Estimated by a model fitted to DFT

rock salt MgO, complex of substitutional Nb on the Mg site and substitutional Y on the Mg site by estimated HSE06 (remark: shallow levels aren't counted) → transition level above valence band (+4/+3) 2.07 eV
wurtzite AlN [P6_3mc], complex of an Al-on-N antisite and substitutional Ga on the Al site by ML-predicted HSE06 (remark: shallow levels aren't counted) → transition level above valence band (-1/-2) 4.68 eV
zircon (ZrSiO4), complex of substitutional As on the Zr site and a vacant Zr site by ML-estimated HSE06 (remark: shallow levels aren't counted) → transition level above valence band (+2/+1) 0.67 eV
InGaZnO4 [P2/m], Lu on Ga's site next to a vacancy of In, an ordered alloy by ML-estimated HSE06 (remark: shallow levels aren't counted) → transition level above valence band (-2/-3) 1.55 eV
wurtzite GaN [P63mc], Ag on Ga's site next to Ca on Ga's site by surrogate HSE06 (remark: shallow levels aren't counted) → transition level above valence band (+1/0) 0.15 eV
monoclinic HfO2 [P21/c], Mg on Hf's site next to interstitial Cr by ML-HSE06 (remark: shallow levels aren't counted) → transition level above valence band (-2/-3) 5.48 eV
alpha-Al2O3 [R-3c], Li on Al's site next to P on O's site by ML-predicted HSE06 (remark: shallow levels aren't counted) → transition level above valence band (0/-1) 3.13 eV
beta-Si3N4, complex of substitutional B on the Si site and substitutional Fe on the Si site by ML-predicted HSE06 (remark: shallow levels aren't counted) → transition level above valence band (-1/-2) 1.88 eV
zinc blende SiGe, complex of substitutional Sc on the Ge site and a vacant Ge site, ordered alloy by ML-estimated HSE06 (remark: shallow levels aren't counted) → transition level above valence band (-2/-3) 1.06 eV
monoclinic Ga2O3, complex of substitutional Se on the O site and an interstitial N atom by ML-predicted HSE06 (remark: shallow levels aren't counted) → transition level above valence band (+1/0) 2.48 eV
alpha-quartz GeO2 [P3_121], complex of substitutional Cl on the O site and substitutional Sc on the Ge site by estimated HSE06 (remark: shallow levels aren't counted) → transition level above valence band (+1/0) 1.08 eV
bixbyite In2O3 [Ia-3], complex of substitutional Ag on the In site and substitutional Se on the O site by ML-estimated HSE06 (remark: shallow levels aren't counted) → transition level above valence band (+5/+4) 0.58 eV